Note: every value here is a machine-learned estimate of the named method's result; none was calculated or measured. Some random noise has been added.

At the ML-DFT-HSE06 level, the binding energy (positive if they attract) (between neutral defects) for a pair made of interstitial Ag and interstitial Ni in theta-alumina is 1.0 eV.
For the sulfur interstitial next to a manganese dopant on an indium site in InP, the ML-DFT-HSE06 association energy (positive = bound) for neutral defects is 1.13 eV.
Note that the ML-DFT-HSE06 E_bind for neutral pair from neutral constituents (positive means attraction) for the titanium-zinc pair (Ti_i–Zn_i) in cubic In2O3 is 0.0 eV.
Turning to indium occupying one Mo site adjacent to a single carbon atom replacing Mo in ML MoS₂, the ML-DFT-HSE06 pair stabilization energy (energy saved by combining two neutral defects into a neutral complex) amounts to 1.6 eV.
If ML-DFT-HSE06 is used for the fluorine–lithium complex (F_Te–Li_i) in ZnTe, the resulting binding energy E_b (isolated defects minus complex) for neutral pair from neutral constituents is 1.1 eV.
Result for a pair made of a substitutional P atom and a substitutional P atom (PC–PC) in carbon (Fd-3m), ML-DFT-HSE06 level, complex binding energy for neutral pair from neutral constituents (energy released on pairing): 1.0 eV.
For the E_b (neutral defects, positive = bound) for Bi on B's site next to Nb on B's site in h-BN (P63/mmc), the ML-DFT-HSE06 value is 2.28 eV.
The binding energy (positive if they attract) (between neutral defects) that ML-DFT-HSE06 assigns to a Be-for-Si substitution neighboring the H interstitial in beta-Si3N4 is about 4.8 eV.
For C on O's site next to Sb on Si's site in α-quartz SiO2 (P3221), we find the ML-DFT-HSE06 binding energy (positive if they attract) (between neutral defects) to be 4.85 eV.
